Estimated by a model fitted to DFT

## α-Al2O3 (space group R-3c), Sr replacing an Al atom paired with an extra, interstitial Mn atom
estimated HSE06 results
remark: shallow levels aren't counted
-1/-2 thermodynamic level (from VBM): 7.56 eV